Estimates, from a fitted model

Columns: ML-estimated total thermal conductivity [W/(m K)]; ML-estimated point of fusion [K]; ML-estimated polycrystalline Young's modulus [GPa]; ML-estimated volume per atom [Å³]; ML-estimated Debye θ [K]
BiAgSTe = 0.398 988 42 26 162
Mg2Bi2S5 = 1.08 1222 66 23 244
Ba₀.₀₇Sr₀.₉₃SnO₃ = 3.65 2140 220 13.2 512
Hf₂Sm₂O₇ = 1.96 2625 240 13.5 459
BeAl₁.₉₉Cr₀.₀₁O₄ = 31.2 2232 400 8.1 1050
GdMg₄B₃O₁₀ = 3.36 1706 170 10.2 619
Ag₇NbSe₆ (Pc, #7) = 0.273 1094 36 23 157
Sr4FePb3O12 (P2/m) = 1.64 1587 140 13.9 352